Rough figures, taken from calculations and perturbed at random

When a nearest-neighbor Cu(i)–Ca(Hf) pair in monoclinic hafnium oxide is calculated with approximate hybrid DFT (HSE06), the charge-state transition level (+/2+) referenced to the VBM is 0.12 eV.
When Be on Ga's site next to Fe on Ga's site in beta-Ga2O3 (C2/m) is calculated with approximate hybrid DFT (HSE06), the charge-state transition level (-/0) referenced to the VBM is 1.07 eV.
When a nearest-neighbor W(In)–N(O) pair in bixbyite indium oxide (Ia-3) is calculated with approximate hybrid DFT (HSE06), the E_bind (neutral pair from neutral constituents, positive = bound) is 2.77 eV.
We ran approximate hybrid DFT (HSE06) on Ge on Si's site next to Pt on Si's site in diamond cubic Si (Fd-3m) and found that its E_bind ((Ge(Si)–Pt(Si))•• from Ge(Si)× + Pt(Si)••, positive = bound) is 0.01 eV.
When a nearest-neighbor V(S)–V(S) pair in zincblende zinc sulfide is calculated with approximate hybrid DFT (HSE06), the E_bind ((V(S)–V(S))× from V(S)× + V(S)×, positive = bound) is 0.32 eV.
We ran approximate hybrid DFT (HSE06) on V(O)-mediated S(O) diffusion in rhombohedral lithium tantalate (2+ charge state) (remark: The lowest form's or the saddle's largest moves, in the smaller cell and then in HSE06, add up to over 0.8 Å, so HSE06's value is less sure) and found that its migration barrier within the (0 0 1) plane is 1.9 eV.
When Si on Sc's site next to a vacancy of O in cubic Sc2O3 (Ia-3) is calculated with approximate hybrid DFT (HSE06), the charge-state transition level (2+/3+) referenced to the VBM is 3.59 eV.
When a nearest-neighbor N(i)–N(C) pair in 4H-silicon carbide is calculated with approximate hybrid DFT (HSE06) (remark: N_i can rearrange into a lower defect), the E_bind (p-type limit, E_F = E_v, positive = bound) is -0.48 eV.
When a nearest-neighbor Zr(Al)–C(Al) pair in α-alumina is calculated with approximate hybrid DFT (HSE06) (remark: C_Al–Zr_Al(-4) has rearranged away from the named sites; the host may rearrange around C_Al–Zr_Al(-4); the host may rearrange around C_Al(-3)), the E_bind (n-type limit, E_F = E_c, positive = bound) is 4.3 eV.
We ran approximate hybrid DFT (HSE06) on a nearest-neighbor F(O)–As(Si) pair in α-quartz silica (P3_221) (remark: the host may rearrange around F_O(0)) and found that its E_bind (neutral pair from neutral constituents, positive = bound) is 4.63 eV.
We ran approximate hybrid DFT (HSE06) on a nearest-neighbor W(Hf)–Si(Hf) pair in HZO (HfZrO4) (Pc) (ordered alloy structure) and found that its E_bind ((Si(Hf)–W(Hf))• from Si(Hf)× + W(Hf)•, positive = bound) is 0.28 eV.
We ran approximate hybrid DFT (HSE06) on a nearest-neighbor S(N)–S(N) pair in 2H-aluminum nitride and found that its charge-state transition level (0/+) referenced to the VBM is 5 eV.
When a nearest-neighbor V(As)–Be(Al) pair in cubic aluminum arsenide is calculated with approximate hybrid DFT (HSE06), the E_bind (p-type limit, E_F = E_v, positive = bound) is 1.7 eV.
When Ge on Zr's site next to Sc on Zr's site in monoclinic ZrO2 (P21/c) is calculated with approximate hybrid DFT (HSE06), the E_bind ((Ge(Zr)–Sc(Zr))′′′ from Ge(Zr)′′ + Sc(Zr)′, positive = bound) is -0.3 eV.
We ran approximate hybrid DFT (HSE06) on C on Ga's site next to Cd on Ga's site in wurtzite GaN (P63mc) and found that its E_bind (p-type limit, E_F = E_v, positive = bound) is 1.1 eV.
When V(La)-mediated Fe(La) diffusion in hexagonal lanthanum oxide (3- charge state, unpaired electrons: 5) is calculated with approximate hybrid DFT (HSE06), the migration barrier within the (0 0 1) plane is 1.28 eV.
When Be on In's site next to P on In's site in zinc-blende InP (F-43m) is calculated with approximate hybrid DFT (HSE06), the E_bind ((Be(In)–P(In))′ from Be(In)′ + P(In)×, positive = bound) is 0.65 eV.
We ran approximate hybrid DFT (HSE06) on a nearest-neighbor Li(i)–V(Ga) pair in cubic gallium arsenide (remark: the atom fills the vacancy; v_Ga can rearrange into a lower defect) and found that its E_bind (n-type limit, E_F = E_c, positive = bound) is 2.43 eV.
When a nearest-neighbor Si(B)–As(B) pair in c-boron arsenide is calculated with approximate hybrid DFT (HSE06), the charge-state transition level (0/+) under the CBM is 0.28 eV.
We ran approximate hybrid DFT (HSE06) on a nearest-neighbor N(O)–F(O) pair in zircon-type ZrSiO4 and found that its charge-state transition level (0/+) referenced to the VBM is 2.05 eV.
We ran approximate hybrid DFT (HSE06) on a nearest-neighbor H(i)–V(O) pair in sinoite (disilicon dinitride oxide) and found that its charge-state transition level (2-/-) referenced to the VBM is 6.71 eV.
When a nearest-neighbor V(O)–Si(Al) pair in rhombohedral perovskite lanthanum aluminate is calculated with approximate hybrid DFT (HSE06), the E_bind ((Si(Al)–V(O))•• from Si(Al)• + V(O)•, positive = bound) is 0.12 eV.
We ran approximate DFT (r2SCAN) on Si migration by the vacancy mechanism in CaF2 (Fm-3m) (fluorite-type, on Ca's site, paired with a vacancy of Ca, charge 0) and found that its E_mig for 3D diffusion is 1.43 eV.
When Sn(i) migration in diamond-cubic germanium (2+ charge state) is calculated with approximate DFT (r2SCAN), the E_mig for 3D diffusion is 0.85 eV.